# Neural-network predictions for known or invented materials

ML-r2SCAN+rVV10 predicts that Ba₂SnS₃ [Immm] has a bulk modulus of 48 GPa.

ML-DFT-r2SCAN predicts that Sr2Ti3O8 [C2/m] has a bulk modulus of 126 GPa.